Machine-learning estimates, not calculations

- GaN, native N interstitial adjacent to a N-on-Ga antisite: ML-estimated HSE06 complex binding energy ((N(Ga)–N(i))[0] formed from N(Ga)[0] + N(i)[0], positive = bound) 3.38 eV
- HfZrO4 in Pc, Y on Hf's site next to Zn on Hf's site, an ordered alloy: ML-estimated HSE06 (remark: shallow levels aren't counted) E(+/0) - E_VBM 0.65 eV
- fluorite-type CaF2, migration of the K interstitial, 1+ charge state: surrogate r²SCAN migration barrier 2 eV
- theta-Al2O3, Cu at an interstitial site adjacent to a Si dopant on an Al site: ML-HSE06 (remark: shallow levels aren't counted) E(3+/2+) - E_VBM 1.56 eV